These calculated values have been blurred a little, so none is exact

At the approximate HSE06 level, C in place of one O atom paired with a vacancy on the O site in HfO2 in Pca21 shows a charge transition level (+3/+2) below the conduction band minimum of 3.71 eV. At the approximate HSE06 level, the nearest-neighbour pair of N on the O sublattice and the V_Y defect in cubic Y2O3 shows a +4/+2 thermodynamic level below the CBM of 4.22 eV.